{"formula": "Dy3ScBi8Rh4O24", "sg": "P1", "xc": "ML-r²SCAN shifted to the HSE06 gap", "double refraction for 589 nm light": 0.10}
{"formula": "potassium silver cobalt bromide KAgCoBr4", "sg": "I-4", "xc": "ML-r²SCAN+U+rVV10 shifted to the HSE06 gap", "double refraction for 589 nm light": 0.05}
{"formula": "RbKGe2Br6", "sg": "R3", "xc": "ML-r²SCAN+rVV10 shifted to the HSE06 gap", "double refraction for 589 nm light": 0.07}
{"formula": "SnV2O6", "sg": "C2/c", "xc": "ML-r²SCAN+U shifted to the HSE06 gap", "double refraction for 589 nm light": 0.5}